{"compound": "junction between β-Al0.5In0.25Ga1.25O3 and β-(Al0.375Ga0.625)2O3 on a (−201) β-Al0.25In0.5Ga1.25O3 substrate", "method": "an ML model of a dielectric-dependent hybrid + SOC", "remark": "this method failed a lab check", "electron barrier from the first layer into the second [eV]": 0.21}
{"compound": "junction between BiSc0.75In0.25O3 and Sr0.5Pb0.5SnO3 on a (001) Sr0.5Ca0.5HfO3 substrate", "method": "an ML model of a dielectric-dependent hybrid + SOC", "remark": "this method failed a lab check", "electron barrier from the first layer into the second [eV]": -0.53}